Values estimated by a neural network for materials that may not exist

We ran ML-r2SCAN meta-GGA on Bi2Cu2ThO4Te2 (I4/mmm) and found that its shear elastic modulus is 37.9 GPa. We ran ML-r²SCAN+rVV10 on K2N2O4 (P21/c) and found that its shear elastic modulus is 9.5 GPa. We ran ML-r2SCAN meta-GGA on Ba2CrTaO6 (P63/mmc) and found that its shear elastic modulus is 93 GPa. When Nb4C2AsS (P-6m2) is calculated with ML-r2SCAN meta-GGA, the shear elastic modulus is 124 GPa.